# Learned estimates of DFT results for known or invented materials (not simulated directly)

| crystal | symmetry | theory | bare plasma frequency ω_pl [eV] |
|---|---|---|---|
| Hf5Fe4Ni | P4/mmm | ML-r²SCAN | 3.3 |
| NiLa4Sb5 | P4/nmm | ML-r2SCAN+rVV10 | 3.3 |